Compound  Space group  Functional  Remark  Result
Sc6MgZr  P4/mmm, tetragonal  ML-DFT (r2SCAN)  -  estimated energy gap 0.00 eV
amorphous W63Al24Hf13 oxide  -  ML-r2SCAN+rVV10  a learned potential made the glass  density ρ 5.39 g/cm³